Task: estimate the ML model of a dielectric-dependent hybrid + SOC result for the bismuth scandate/lead metastannate interface, (001) orientation, at the in-plane lattice constant of KTaO3 (remark: this method failed a lab check).
Answer: band offset VBM(BiScO3) − VBM(PbSnO3) 0.28 eV

Q: What does an ML model of a dielectric-dependent hybrid + SOC give for β-Al1.5In0.5O3/β-Al0.75In0.25GaO3 on β-Ga2O3(001) (remark: this method failed a lab check)?
A: The band offset VBM(β-Al1.5In0.5O3) − VBM(β-Al0.75In0.25GaO3) is -0.24 eV.

Task: estimate the ML model of a dielectric-dependent hybrid + SOC result for the sodium antimonate/LaSc0.25Ga0.75O3 interface, (001) orientation, at the in-plane lattice constant of BaTi0.75Ge0.25O3 (remark: this method failed a lab check).
Answer: band offset VBM(NaSbO3) − VBM(LaGa0.75Sc0.25O3) -0.63 eV

Task: estimate the ML model of a dielectric-dependent hybrid + SOC result for the Na0.5K0.5TaO3/LaSc0.5Ga0.5O3 interface, (001) orientation, at the in-plane lattice constant of Ba0.5Ca0.5TiO3 (remark: this method failed a lab check).
Answer: band offset VBM(K0.5Na0.5TaO3) − VBM(LaGa0.5Sc0.5O3) -0.20 eV

Q: What does an ML model of a dielectric-dependent hybrid + SOC give for β-Al0.25In0.25Ga1.5O3/β-Al1.5Ga0.5O3 on β-Ga2O3(−201) (remark: this method failed a lab check)?
A: The band offset VBM(β-Al0.25In0.25Ga1.5O3) − VBM(β-Al1.5Ga0.5O3) is 0.49 eV.

Q: What does an ML model of a dielectric-dependent hybrid + SOC give for BaSn0.25Ti0.75O3/K0.5Na0.5TaO3 on BaSnO3(001) (remark: this method failed a lab check)?
A: The band offset VBM(BaSn0.25Ti0.75O3) − VBM(K0.5Na0.5TaO3) is 0.00 eV.

Q: What does an ML model of a dielectric-dependent hybrid + SOC give for β-In0.5Ga1.5O3/β-Al0.5In0.25Ga1.25O3 on β-Ga2O3(010) (remark: this method failed a lab check)?
A: The band offset VBM(β-In0.5Ga1.5O3) − VBM(β-Al0.5In0.25Ga1.25O3) is -0.05 eV.

Task: estimate the ML model of a dielectric-dependent hybrid + SOC result for the LaSc0.25Al0.75O3/calcium titanate interface, (001) orientation, at the in-plane lattice constant of K0.5Na0.5TaO3 (remark: this method failed a lab check).
Answer: band offset VBM(LaAl0.75Sc0.25O3) − VBM(CaTiO3) -0.10 eV

Q: What does an ML model of a dielectric-dependent hybrid + SOC give for the Ba0.5Ca0.5Zr0.75Hf0.25O3/potassium niobate interface, (001) orientation, at the in-plane lattice constant of AgNbO3 (remark: this method failed a lab check)?
A: The band offset VBM(Ba0.5Ca0.5Zr0.75Hf0.25O3) − VBM(KNbO3) is -0.27 eV.

Task: estimate the ML model of a dielectric-dependent hybrid + SOC result for the barium titanate/BaGe0.75Ti0.25O3 interface, (001) orientation, at the in-plane lattice constant of PbTiO3 (remark: this method failed a lab check).
Answer: band offset VBM(BaTiO3) − VBM(BaTi0.25Ge0.75O3) 0.21 eV

Task: estimate the ML model of a dielectric-dependent hybrid + SOC result for β-Al0.75Ga1.25O3/β-AlIn0.5Ga0.5O3 on β-Al1.25In0.5Ga0.25O3(−201) (remark: this method failed a lab check).
Answer: band offset VBM(β-Al0.75Ga1.25O3) − VBM(β-AlIn0.5Ga0.5O3) -0.28 eV

Task: estimate the ML model of a dielectric-dependent hybrid + SOC result for the β-Ga1.5In0.5O3/β-Ga1.25Al0.75O3 interface, (010) orientation, at the in-plane lattice constant of β-Ga2O3 (remark: this method failed a lab check).
Answer: band offset VBM(β-In0.5Ga1.5O3) − VBM(β-Al0.75Ga1.25O3) 0.01 eV

Q: What does an ML model of a dielectric-dependent hybrid + SOC give for the lanthanum yttrium oxide/strontium zirconate interface, (001) orientation, at the in-plane lattice constant of SrHfO3 (remark: this method failed a lab check)?
A: The band offset VBM(LaYO3) − VBM(SrZrO3) is 0.46 eV.

Q: What does an ML model of a dielectric-dependent hybrid + SOC give for the sodium antimonate/KNb0.25Ta0.75O3 interface, (001) orientation, at the in-plane lattice constant of CaSnO3 (remark: this method failed a lab check)?
A: The band offset VBM(NaSbO3) − VBM(KTa0.75Nb0.25O3) is -0.56 eV.

Q: What does an ML model of a dielectric-dependent hybrid + SOC give for the β-Ga1.25Al0.75O3/β-Ga0.5Al1.5O3 interface, (001) orientation, at the in-plane lattice constant of β-Al1.25In0.25Ga0.5O3 (remark: this method failed a lab check)?
A: The band offset VBM(β-Al0.75Ga1.25O3) − VBM(β-Al1.5Ga0.5O3) is 0.23 eV.

Task: estimate the ML model of a dielectric-dependent hybrid + SOC result for the SrSn0.75Hf0.25O3/lanthanum scandate interface, (001) orientation, at the in-plane lattice constant of BaZrO3 (remark: this method failed a lab check).
Answer: band offset VBM(SrHf0.25Sn0.75O3) − VBM(LaScO3) -0.49 eV

Q: What does an ML model of a dielectric-dependent hybrid + SOC give for the Pb0.5Sr0.5ZrO3/K0.5Ag0.5Nb0.5Sb0.5O3 interface, (001) orientation, at the in-plane lattice constant of K0.5Ag0.5Ta0.75Sb0.25O3 (remark: this method failed a lab check)?
A: The band offset VBM(Sr0.5Pb0.5ZrO3) − VBM(K0.5Ag0.5Nb0.5Sb0.5O3) is 0.99 eV.

Task: estimate the ML model of a dielectric-dependent hybrid + SOC result for the yttrium scandate/Ba0.5Sr0.5Sn0.25Ti0.75O3 interface, (001) orientation, at the in-plane lattice constant of SrZrO3 (remark: this method failed a lab check).
Answer: band offset VBM(YScO3) − VBM(Ba0.5Sr0.5Sn0.25Ti0.75O3) -0.13 eV

Task: estimate the ML model of a dielectric-dependent hybrid + SOC result for the Na0.5K0.5NbO3/AgNb0.75Ta0.25O3 interface, (001) orientation, at the in-plane lattice constant of LaAl0.25Sc0.75O3 (remark: this method failed a lab check).
Answer: band offset VBM(K0.5Na0.5NbO3) − VBM(AgTa0.25Nb0.75O3) -0.57 eV

Q: What does an ML model of a dielectric-dependent hybrid + SOC give for the strontium stannate/Y0.5La0.5ScO3 interface, (001) orientation, at the in-plane lattice constant of La0.5Y0.5ScO3 (remark: this method failed a lab check)?
A: The band offset VBM(SrSnO3) − VBM(La0.5Y0.5ScO3) is -0.74 eV.

Task: estimate the ML model of a dielectric-dependent hybrid + SOC result for the barium stannate/potassium niobate interface, (001) orientation, at the in-plane lattice constant of CaSnO3 (remark: this method failed a lab check).
Answer: band offset VBM(BaSnO3) − VBM(KNbO3) -0.55 eV

Task: estimate the ML model of a dielectric-dependent hybrid + SOC result for the PbTi0.5Zr0.5O3/NaNb0.75Ta0.25O3 interface, (001) orientation, at the in-plane lattice constant of PrScO3 (remark: this method failed a lab check).
Answer: band offset VBM(PbZr0.5Ti0.5O3) − VBM(NaTa0.25Nb0.75O3) 0.76 eV

Q: What does an ML model of a dielectric-dependent hybrid + SOC give for the Sr0.5Ba0.5HfO3/lanthanum yttrium oxide interface, (001) orientation, at the in-plane lattice constant of SrSnO3 (remark: this method failed a lab check)?
A: The band offset VBM(Ba0.5Sr0.5HfO3) − VBM(LaYO3) is -0.44 eV.

Task: estimate the ML model of a dielectric-dependent hybrid + SOC result for the PbTi0.75Hf0.25O3/lanthanum scandate interface, (001) orientation, at the in-plane lattice constant of SrTiO3 (remark: this method failed a lab check).
Answer: band offset VBM(PbHf0.25Ti0.75O3) − VBM(LaScO3) 1.00 eV